# Neural-network predictions for possibly hypothetical materials (not first-principles results)

Formula & Functional & Remark & Work of separation [J m-2] \\
\hline
two-layer TcSeS slab & ML-r2SCAN+rVV10 & this method failed a lab check & 0.332 \\